Estimated by a model fitted to DFT

Q: What does ML-estimated r²SCAN give for interstitial Sb diffusion in bixbyite indium oxide [Ia-3] (singly negative)?
A: The migration barrier is 1.28 eV.

Task: estimate the estimated HSE result for V_Si-mediated Sr_Si diffusion in 4H-silicon carbide [P6_3mc] (doubly positive).
Answer: migration barrier 5.2 eV

Q: What does ML-predicted r²SCAN give for V_Si-mediated F_Si diffusion in fluorite-type cobalt disilicide [Fm-3m]?
A: The migration barrier is 1.77 eV.

Q: What does ML-estimated r²SCAN give for Ba migration by the vacancy mechanism in CaF2 [Fm-3m] (fluorite-type, on Ca's site, paired with a vacancy of Ca, charge -2)?
A: The migration barrier is 2.71 eV.

Q: What does estimated HSE give for Sn migration by the interstitial mechanism in LiTaO3 [R3c] (rhombohedral, charge +2)?
A: The migration barrier is 1.58 eV.

Task: estimate the ML-HSE result for interstitial Co diffusion in zinc-blende boron nitride [F-43m] (doubly positive).
Answer: migration barrier 1.97 eV

Task: estimate the estimated r²SCAN result for interstitial Ag diffusion in zircon-type hafnium silicate [I4_1/amd] (doubly positive).
Answer: migration barrier 0.29 eV

Task: estimate the ML-predicted r²SCAN result for interstitial Ti diffusion in tetragonal zirconia [P4_2/nmc] (singly positive).
Answer: migration barrier 1.89 eV

Task: estimate the estimated r²SCAN result for interstitial Sr diffusion in ordered crystalline IGZO [P2/m] (doubly positive).
Answer: migration barrier 1.27 eV

Task: estimate the ML-r²SCAN result for Mo migration by the interstitial mechanism in Al2O3 [R-3c] (corundum, charge 0).
Answer: migration barrier 2.82 eV

Q: What does estimated r²SCAN give for interstitial Fe diffusion in rutile titanium dioxide [P4_2/mnm] (doubly positive)?
A: The migration barrier is 1.1 eV.

Q: What does ML-HSE give for interstitial Ti diffusion in wurtzite aluminum nitride [P6_3mc] (singly positive)?
A: The migration barrier is 1.84 eV.